1. amorphous SiO2–HfO2 dielectric stack incorporating a layer of Ac–V–O with cation fractions of 75% Ac and 25% V: ML-r²SCAN (remark: a learned potential made the glass; this method failed a lab check; the HfO2 is largely crystalline) shift in threshold voltage -0.511 V
2. amorphous 57.5Ta2O5–42.5BaO (mol%): ML-r²SCAN+rVV10 (remark: a learned potential made the glass) formation energy per atom -3.17 eV per atom
3. AlTlSb2(110) surface (I-42d): ML-RPBE hydrogen adsorption energy calculated with the RPBE functional 0.35 eV
4. PtNdSe3(110) surface (Cmcm): ML-r²SCAN+rVV10 work function φ 5.14 eV
5. In2NiSe4(101) surface (I-4): ML-r²SCAN+rVV10 surface energy 0.56 J/m^2
6. amorphous 46SnO2–27.8GeO2–19.3ZnO–7In2O3 (mol%): ML-r²SCAN+rVV10 (remark: a learned potential made the glass) Young's modulus (Y) 105 GPa
7. SbTe9P2Rh12 (Pm): ML-r²SCAN+rVV10 predicted band gap Eg 0.00 eV
8. Zr3Lu4O12 (P1), Nb_Zr defect: ML-HSE06 (remark: further charges may be stable) transition level ε(0/+) measured from the VBM 3.95 eV
9. Li5Nb2Se4Br9 (Immm): ML-r²SCAN+rVV10 me* 2.20 mₑ
10. HgTe (P3221), neutral Te vacancy, Te-rich: ML-r²SCAN+rVV10 ΔEf 1.39 eV
11. Ga4Ra3O9 (Cc): ML-r²SCAN+rVV10 (remark: without LO-TO splitting) highest-frequency Γ mode without LO–TO splitting 750 cm⁻¹
12. Cd2Sc5S2 (Cmce), diffusion of interstitial Sc, path: the easiest: ML-r²SCAN on a learned potential's paths Em 0.56 eV
13. ThCu2P2 (P-3m1), neutral P vacancy, P-rich: ML-r²SCAN ΔEf 3.27 eV
14. ThSi2Sb24Ir3Pt11(110) surface (I4/mmm): ML-r²SCAN work function φ 4.63 eV
15. Ca3MgCdTe5 (Pnma), at 300 K: ML-r²SCAN+rVV10 lattice thermal conductivity κ_pure of isotopically pure material 1.11 W/(m·K)
16. film of Sb2Se3(100) (Pnma) on LiH(100) (Fm-3m): ML-r²SCAN+rVV10 with HSE06 band edges ΔEv (Sb2Se3 relative to LiH) -0.28 eV